Rough figures, taken from calculations and perturbed at random

1. w-AlN, Si_Al-Y_Al pair: approximate HSE06 complex binding energy, Si_Al(+1) + Y_Al(0) + e⁻ → Si_Al–Y_Al(0) 0.55 eV
2. polar orthorhombic HfO2, complex of N replacing an O atom and a vacancy on the O site: approximate HSE06 (remark: a level of N_O–v_O may be missing) binding energy when E_F lies at mid-gap 0.92 eV
3. β-Ga2O3, Li on the Ga sublattice next to the Li_Ga substitutional defect: approximate HSE06 thermodynamic charge transition level (-1/-3) from the valence band 2.19 eV
4. silicon, nearest-neighbor pair of selenium replacing a silicon atom and a sulfur atom occupying a silicon site: approximate HSE06 binding energy (positive if they attract) (S_Si(+1) + Se_Si(+1) → S_Si–Se_Si(+2)) 1.72 eV